Estimates for ideal, clean interfaces

Calculations on Pd(111) deposited on cubic CuI(110) with estimated r2SCAN+rVV10 (remark: this method failed a lab check: work of separation) yield a work of interfacial separation of 1.36 J/m².
Calculations on Zr₅Al₃C(10-10) deposited on TiAl(001) with estimated r2SCAN+rVV10 yield a work of interfacial separation of 4.01 J/m².
Calculations on NiS(10-11) deposited on WC(11-20) with estimated r2SCAN+rVV10 yield a work of interfacial separation of 3.34 J/m².
With estimated r2SCAN+rVV10, we obtain for Cmcm CaAg(010) on P-6m2 InSe(0001) (remark: this method failed a lab check: work of separation) a work of interfacial separation of 0.8 J/m².
Calculations on Fm-3m NdSb(100) on R-3m Bi2Te3(0001) with estimated r2SCAN+rVV10 (remark: this method failed a lab check: work of separation) yield a work of interfacial separation of 0.41 J/m².
Calculations on CoSn₂(110) deposited on Ni₃C(10-14) with estimated r2SCAN+rVV10 yield a work of interfacial separation of 3.38 J/m².
Calculations on P4/nmm InBi(001) on R-3c Ga2O3(10-11) with estimated r2SCAN+rVV10 (remark: this method failed a lab check: work of separation) yield a work of interfacial separation of 0.61 J/m².
With estimated r2SCAN+rVV10, we obtain for Rh(100) deposited on Hf₅Al₃N(10-10) a work of interfacial separation of 5.82 J/m².